Machine-learning estimates (not simulated directly)

formula & method & remark & work of interfacial separation [J/m^2] \\
\hline
C2/c Ta2O5(100) on R-3m Al4C3(0001) & ML-r2SCAN+rVV10 & this method failed a lab check & 1.12 \\
Ru$_{2}$B$_{3}$(10$\bar{1}$0)/MoB(001) interface & ML-r2SCAN+rVV10 & this method failed a lab check & 4.29 \\
SrTl(110)/FePt(100) interface, fit 4 & ML-r2SCAN+rVV10 & this method failed a lab check & 2.81 \\
CdCN$_{2}$(01$\bar{1}$2)/Ba$_{3}$W$_{2}$O$_{9}$(01$\bar{1}$2) interface & ML-r2SCAN+rVV10 & this method failed a lab check & 0.61 \\
Ca(110)/Nb$_{3}$Si$_{2}$(110) interface & ML-r2SCAN+rVV10 & this method failed a lab check & 2.23 \\
Mg(10$\bar{1}$0)/MoSe$_{2}$(0001) interface & ML-r2SCAN+rVV10 & this method failed a lab check & 0.54 \\
Ag$_{2}$O(110)/Ca$_{3}$WO$_{6}$(010) interface & ML-r2SCAN+rVV10 & this method failed a lab check & 1.26 \\
Fm-3m CaSe(100) on Fm-3m Al(100), fit 2 & ML-r2SCAN+rVV10 & this method failed a lab check & 0.57 \\